Rough figures, taken from calculations and perturbed at random.

Method: approximate r2SCAN+rVV10 with HSE06 band edges; property: conduction offset (film less substrate); structure: rhombohedral CaCO$_3$(21$\bar{3}$4) covered by triclinic In$_4$Sn$_3$O$_{12}$(100); value: about -4.2 eV.
According to approximate HSE06 hybrid DFT, the binding energy (positive if they attract) (between neutral defects) for a pair made of a silicon vacancy and an arsenic-on-silicon substitution (V$_\text{Si}$–As$_\text{Si}$) in zinc blende Si$_{0.5}$Ge$_{0.5}$ (atomically ordered alloy) (remark: As_Si–v_Si(0) can rearrange into a lower defect) equals 1.19 eV.
Here the segregation energy (from the interior of Si0.75Ge0.25) for O as an interstitial at the interface of Si0.75Ge0.25 on Si(110) (0.6×10¹⁴ per cm²) (remark: the alloy is an ordered stand-in) is given by approximate r2SCAN meta-GGA as about -0.06 eV.
As for migration of the Si$_\text{In}$–V$_\text{In}$ pair in cubic indium(III) oxide (In$_2$O$_3$) (Ia$\bar{3}$, cubic, bixbyite, doubly negative), the migration barrier (in all three dimensions) with approximate r2SCAN meta-GGA comes out at about 2.13 eV.
Within approximate r2SCAN meta-GGA, the binding energy (positive if they attract) (Mg_Hf(+1) + Ti_Hf(+1) → Mg_Hf–Ti_Hf(+2)) for Mg on Hf's site next to Ti on Hf's site in HfZrO4 (Pc, an ordered alloy) (remark: the host may rearrange around Mg_Hf–Ti_Hf(+2); the host may rearrange around Mg_Hf(+1); a lower state of Mg_Hf(+1) may be missing) comes to about 0.2 eV.
In this work, the transition level above valence band (0/-1) for a calcium-on-tin substitution (Ca$_\text{Sn}$) in rutile stannic oxide (P4$_2$/mnm, tetragonal) at the approximate HSE06 hybrid DFT level is about 0.4 eV.
What does approximate HSE06 hybrid DFT give for the transition level above valence band (-2/-4) of a pair made of a silicon-on-aluminum substitution and a hafnium-on-aluminum substitution (Si$_\text{Al}$–Hf$_\text{Al}$) in sapphire (aluminum oxide) (remark: Hf_Al–Si_Al(-4) can rearrange into a lower defect; some electrons of Hf_Al–Si_Al(-4) may be the host's own)? 7.56 eV.
Within the approximate HSE06 + SOC approximation, the hole barrier from the first layer into the second for the Si$_{1-x}$Ge$_x$ (x = 0.3125)/Si heterojunction on a (001) Si$_{0.75}$Ge$_{0.25}$ substrate takes the value about 0.12 eV.
Here the transition level above valence band (0/-1) for a native nitrogen interstitial (N$_\text{i}$) in wurtzite aluminum nitride is given by approximate r2SCAN meta-GGA as 2.1 eV.
What does approximate HSE06 hybrid DFT give for the segregation energy (from the interior of Al0.25Ga0.75As) of Cl as an interstitial at the interface of Al0.25Ga0.75As on GaAs(001) (1.56×10¹⁴ per cm²)? -0.05 eV.
The predicted electron barrier for a TaNi$_2$Ga contact on AlN(0001) (remark: this method failed its lab check), using approximate r2SCAN with HSE06 band edges, is 2.37 eV.
What does approximate r2SCAN meta-GGA give for the upper bound on the migration barrier (in all three dimensions) of B$_\text{i}$ migration in tetragonal hafnium orthosilicate (HfSiO$_4$) (I4$_1$/amd, tetragonal, zircon-type, singly negative)? about 1.72 eV.
Note that the approximate HSE06 hybrid DFT binding energy (positive if they attract) (between neutral defects) for a pair made of a substitutional zinc atom and a substitutional bismuth atom (Zn$_\text{Si}$–Bi$_\text{Si}$) in diamond cubic silicon (Fd$\bar{3}$m, cubic) is about 1.4 eV.
